Estimated by a model fitted to DFT

Crystal; Space group; Case; Functional; Remark; Result
wurtzite AlN; -; C-on-N substitution as a nearest neighbour of In on the Al sublattice; ML-estimated HSE06; shallow levels aren't counted; +4/+3 thermodynamic level (from VBM) 0.32 eV
monoclinic ZrO2; -; nearest-neighbor pair of an extra, interstitial C atom and Nb substituting for Zr; ML-estimated HSE06; shallow levels aren't counted; (-2/-3) level measured from the valence band maximum 4.96 eV
β-Ga2O3; C2/m; Ge on Ga's site next to interstitial Ni; ML-HSE06; shallow levels aren't counted; position of the +2/+1 level above the VBM 2.77 eV
bulk 2H-MoS2; -; B_Mo-Cr_i pair; estimated HSE06; shallow levels aren't counted; thermodynamic charge transition level (0/-1) from the valence band 0.58 eV